Note: every value here is a machine-learned estimate of the named method's result; none was calculated or measured. Some random noise has been added.

Evaluating the trap binding energy (last interstitial only, all species neutral, positive if trapped) for an interstitial Pt atom held at the InV complex in diamond-cubic Ge (Fd-3m) with surrogate HSE gives 3.16 eV.
For a single H interstitial added to a vacancy whose nearest neighbours include two C in Ge (remark: all defects neutral), surrogate HSE gives the binding energy of the added interstitial as 3.0 eV.
Our surrogate HSE estimate of the binding energy (positive if they attract) (between neutral defects) for a Te–Au defect pair (Te_As–Au_i) in CuAu-type InGaAs2 (an ordered alloy) is about 0.4 eV.
With the surrogate r²SCAN functional, the segregation energy (best interface site versus semiconductor bulk, negative values favour pile-up) for interstitial N at the junction of AlLaO3 and Ge(001) (remark: an idealized interface; a learned potential made the glass) works out to -2.39 eV.
For the association energy (positive if bound) for neutral pair from neutral constituents for an Y–La defect pair (Y_Si–La_Ge) in zinc-blende Si₀.₅Ge₀.₅ (ordered alloy structure), the surrogate HSE value is 2.3 eV.
For the Fe-Pt pair (Fe_i–Pt_i) in alpha-Al2O3 (R-3c, rhombohedral), we find the surrogate HSE binding energy E_b (isolated defects minus complex) for neutral pair from neutral constituents to be 1.31 eV.
The surrogate r²SCAN prediction for the work of separation (relaxed, with the impurity staying on whichever surface gives the lower energy) of the Cu(111)-on-baddeleyite-type HfO2(-111) interface carrying 4.6 atoms/nm² of H (remark: not checked against measurements) is about 0.8 J m-2.
The surrogate r²SCAN number for the work of separation after relaxation of TaSi2(11-21) coated with Ag(001), with S at 10.4 atoms per nm² at the boundary (remark: not checked against measurements) is 0.89 J m-2.
Surrogate HSE predicts the incremental binding energy (separate cluster and interstitial minus the combined complex, all neutral) for the defect in Si-I made by adding one F atom in an interstitial position to the Te2V complex to be 2.5 eV.
The surrogate HSE value of the binding energy (positive if they attract) (between neutral defects) for a Co interstitial defect paired with F replacing O in bixbyite In2O3 (Ia-3, no. 206) is about 0.12 eV.
Surrogate r2SCAN+rVV10 puts the film-substrate work of separation (including relaxation, with the impurity remaining on the surface where it is more stable) for the Cu3Au(111)/SrO(001) interface after the addition of 2.3 atoms/nm² of F (remark: this method failed a lab check: a work of adhesion's change between two substrates) at 0.88 J m-2.
Within the surrogate r²SCAN approximation, the segregation energy (dopant energy at the best interface site minus that inside the semiconductor) for the H interstitial at the interface between Ni2Ge and Ge(110) (remark: an idealized interface) takes the value -1.0 eV.
In the surrogate r2SCAN+rVV10 description of the interface between Bi(0001) and Ti-terminated TiB2(0001) containing 7.9e14 atoms/cm² of N (remark: this method has passed no lab check, and failed one on pairs that react), the film-substrate work of separation (including relaxation, with the impurity remaining on the surface where it is more stable) is about 0.89 J m-2.
For one H atom in an interstitial position at an interface site in the PtSi (MnP type)/Ge(110) stack (remark: an idealized interface), we find the surrogate r²SCAN segregation energy (minimum dopant energy over interface sites minus its energy within the semiconductor) to be -0.92 eV.
System: Ca on In's site next to Nb on In's site in bixbyite In2O3 (Ia-3); functional: surrogate HSE; E_bind for neutral pair from neutral constituents (positive if bound): 3.3 eV.
For reference, the surrogate HSE binding energy (> 0 is attractive) for neutral pair from neutral constituents for the In$_\text{Ge}$-Ga$_\text{Ge}$ associate in α-Ge is 0.0 eV.
